Surrogate-model predictions for possibly hypothetical materials (not simulated directly):

With ML-r2SCAN, we obtain for Si4NiGe (space group Cmce) a plasma frequency of 3.2 eV.
With ML-r2SCAN, we obtain for La12Zn15AgP2 (space group Immm) a plasma frequency of 2.0 eV.